* BiC3N3H6S6 (space group P-1, triclinic): ML-r2SCAN+rVV10 mean electron mass 1.46 m_e
* SrCrP2O7 (space group P-1, triclinic): ML-r2SCAN+U mean electron mass 13.6 m_e
* Rb3CaHICl3 (space group P-1, triclinic): ML-r2SCAN+rVV10 mean electron mass 0.91 m_e
* KCaCoH6 (space group F-43m): ML-r2SCAN mean electron mass 0.83 m_e
* AlSi8As (space group R3m): ML-r2SCAN mean electron mass 0.32 m_e
* Lu6Sc5SiO17N (space group Cm, monoclinic): ML-r2SCAN mean electron mass 2.57 m_e
* Sr3BN3 (space group P4/mmm, tetragonal): ML-r2SCAN mean electron mass 0.35 m_e
* Sn2Ge4Se9 (space group I-4, tetragonal): ML-r2SCAN+rVV10 mean electron mass 0.71 m_e
* Zn2Al3Sb3Te2 (space group Imm2, orthorhombic): ML-r2SCAN+rVV10 mean electron mass 0.37 m_e
* Bi2CaVO6 (space group Cm, monoclinic): ML-r2SCAN+U mean electron mass 1.54 m_e
* Ac3Nb3Si4C2O24 (space group Pc, monoclinic): ML-r2SCAN+rVV10 mean electron mass 9.0 m_e
* NaGaP (space group C2/m, monoclinic): ML-r2SCAN mean electron mass 0.31 m_e
* SrGeO2S (space group Cmcm, orthorhombic): ML-r2SCAN mean electron mass 0.42 m_e
* ZnB12H12 (space group Cc, monoclinic): ML-r2SCAN+rVV10 mean electron mass 2.04 m_e
* BeMo2W4O12 (space group P-1, triclinic): ML-r2SCAN mean electron mass 5.2 m_e
* InGaSb2 (space group P-4m2, tetragonal): ML-r2SCAN mean electron mass 0.050 m_e